Learned estimates of DFT results for known or invented materials (not simulated directly):

Substitutional palladium on the cadmium site (PdCd) in AgCuCdSiS4 in I-4 was studied in ML-r2SCAN with HSE06 band edges (remark: further charges may be stable), where its charge-state transition level (0/-) referenced to the VBM equals 1.12 eV.

Substitutional gadolinium on the molybdenum site (GdMo) in ZnMo4O8(PO4)2 in I-42m was studied in ML-r2SCAN with HSE06 band edges (remark: further charges may be stable; 4f levels left out), where its charge-state transition level (0/-) referenced to the VBM equals 1.94 eV.